Within ML-r²SCAN, Ba<sub>3</sub>Ga<sub>2</sub>Sn<sub>2</sub> [Immm] is found to have an estimated band gap of 0.00 eV.
Bi<sub>2</sub>Ru<sub>3</sub>Ga<sub>2</sub> [C2/m] was studied in ML-r²SCAN, where its estimated band gap equals 0.00 eV.
Within ML-RPBE, the (10-11) surface of Al3Si2P3 [R3m] is found to have an adsorption energy of CO by RPBE of -0.62 eV.
amorphous SbTeSeS (atomic ratio Sb:Te:Se:S = 24:13:60:3) was studied in ML-r²SCAN+rVV10 (remark: a learned potential made the glass), where its Young's modulus equals 18.6 GPa.
Within ML-r²SCAN, BiSbS<sub>4</sub> [Pbcn] (absolute temperature 300 K) is found to have an isotopically pure lattice thermal conductivity of 1.12 W/(m K).
the a-HfSiO<sub>4</sub>/Lu<sub>3</sub>Re interface was studied in ML-r²SCAN (remark: a learned potential made the glass), where its unrelaxed work of separation equals 2.91 J/m².
Within ML-HSE06 + spin-orbit coupling, In0.1875Al0.5Ga0.3125Sb/In0.375Al0.625As0.875Sb0.125 on AlP0.625Sb0.375(001) (remark: this method failed a lab check) is found to have an electron barrier from the first layer into the second of 0.03 eV.
amorphous Al60Ti18Co18Mg4 oxide was studied in ML-r²SCAN (remark: a learned potential made the glass), where its static dielectric constant equals 12.1.
Within ML-r²SCAN, a neutral C vacancy in Ta5Ti3C4 [P21/m] (C-rich) is found to have a formation energy of 3.00 eV.
Within ML-r²SCAN+rVV10, K<sub>2</sub>Ca<sub>3</sub>Co<sub>8</sub>Ge<sub>8</sub> [I4/mmm] is found to have a bulk modulus of 44.0 GPa.
Within ML-r²SCAN with HSE06's shift, Si<sub>47</sub>Sb<sub>30</sub>Te<sub>23</sub> glass (at.%) (remark: a learned potential made the glass; this method failed a lab check) is found to have an estimated Tauc gap of 0.59 eV.
the cubic BaSnO<sub>3</sub>(110)/hexagonal MoS<sub>2</sub>(0001) interface was studied in ML-r²SCAN+rVV10 with HSE06 band edges, where its valence offset (film less substrate) equals -2.01 eV.
Within ML-G0W0 with spin-orbit coupling, CsLaZr<sub>6</sub>Se<sub>4</sub>S<sub>10</sub> [P-3m1] is found to have an estimated band gap of 2.17 eV.
CsH<sub>3</sub> [Cmcm] was studied in ML-r²SCAN (remark: without LO-TO splitting), where its highest zone-center phonon equals 2243 cm⁻¹.
two-layer CrOBr was studied in ML-r²SCAN+rVV10 (remark: this method failed a lab check), where its work of separation equals 0.251 J/m².
Within ML-r²SCAN+rVV10, Hf<sub>2</sub>ZrV<sub>2</sub>B<sub>2</sub>O<sub>14</sub> [P-1] is found to have a shear modulus of 70 GPa.